Values estimated by a neural network

When the (011) surface of Cs2Br4 (space group P-1) is calculated with ML-r²SCAN+D4, the surface energy is 0.16 J/m².
When silver-site strontium in tetragonal Ag2CdSnS4 (space group I-42m) is calculated with ML-r²SCAN+rVV10 with HSE06 band edges (remark: further charges may be stable), the transition level above valence band (+1/0) is 1.27 eV.
We ran ML-RPBE on a (11-20) slab of hexagonal Zr6VSb2 (space group P-62m) and found that its adsorption energy of H by RPBE is -1.08 eV.
We ran ML-DFT (PBEsol) on orthorhombic Gd2Ni2TeO (space group Pmn21) and found that its estimated band gap is 0.00 eV.